Rough figures, taken from calculations and perturbed at random.

With exchange and correlation described by approximate r2SCAN+rVV10 with HSE06 band edges, the band offset CBM(PdS$_2$) − CBM(ZrSeS) for PdS2 on ZrSeS is 1.02 eV.
The table lists the approximate r2SCAN+rVV10 with HSE06 band edges band offset CBM(SrFI) − CBM(WSe$_2$) for a vertical SrFI/WSe$_2$ heterostructure of monolayers as 2.1 eV.
Modelling a vertical YOBr/WS$_2$ heterostructure of monolayers with approximate r2SCAN+rVV10 with HSE06 band edges, one finds that the band offset CBM(YOBr) − CBM(WS$_2$) is about 1.8 eV.
The predicted band offset CBM(SnSe$_2$) − CBM(PbI$_2$) for a vertical SnSe$_2$/PbI$_2$ heterostructure of monolayers, using approximate r2SCAN+rVV10 with HSE06 band edges, is -1.17 eV.
